Estimates for ideal, clean interfaces

According to ML-r²SCAN+rVV10, the interface between hafnium(0001) and ruthenium dioxide (110) (rutile structure) (remark: this method has passed no lab check, and failed one on pairs that react) has a work of separation of 5.72 J/m2.